Machine-learning estimates, not calculations

crystal  system  theory  result
monoclinic HfO2  V_O-Li_i complex  ML-HSE06  binding energy evaluated at mid-gap -0.17 eV
zinc-blende ZnSe  Al at a site normally held by Zn paired with one Ni atom in an interstitial position at nearest-neighbour distance  ML-HSE06  energy lowering upon pairing, Al_Zn(+1) + Ni_i(+1) → Al_Zn–Ni_i(+2) -0.39 eV
bulk hexagonal BN  substitutional Ti on the B site and a single B vacancy on neighbouring sites  ML-predicted HSE06  binding energy (positive if they attract) (Ti_B(0) + v_B(-1) → Ti_B–v_B(-1)) 3.24 eV
zinc-blende ZnS  Ta on Zn's site next to interstitial Ni  ML-predicted HSE06  binding energy (positive if they attract) (Ta_Zn(+1) + Ni_i(+1) → Ta_Zn–Ni_i(+2)) -0.32 eV